Estimates, from a fitted model

ML-estimated elastic constant C12 [GPa]:
Te0.5Cr2.5 (Fd-3m) is 60
Ag3 C1 Fe1 S9 Yb3 is 38.5
Mo3Sb6.5Te0.5 is 74
Ge1 S3 Tl2 is 13.1
Ho2Ti2S7 (holmium titanium sulfide) is 49.2
KCl0.2Br0.8 is 6.5
Mn0.94O0.75S0.25 is 89
intermetallic ErAl5Rh2 is 79
Dy2Zr2O7 is 105
YCoAl (P-62m) is 54
Au5 Co2 Ge1 (I4/mcm) is 127
intermetallic Zr0.72Yb0.28 is 42.9
SnTi is 77
Cu0.71Au0.29 is 132
GaBi3Te6 (gallium bismuth telluride) is 23.7
P1 Pd1 (Pm-3m) is 109
CuH2 (copper hydride) is 51
intermetallic FeNi2 is 144
Zn0.37Cd0.37Fe0.18Mg0.08Al1.99O4 is 164
PbMg0.6Nb0.4O3 is 77
Mg0.51PbNb0.49O3 (magnesium lead niobium oxide) is 84
Ca8Ga3 (R-3c) is 18.8
CoZn0.1Nb0.9O3 (cobalt zinc niobium oxide) is 141
IrAs is 154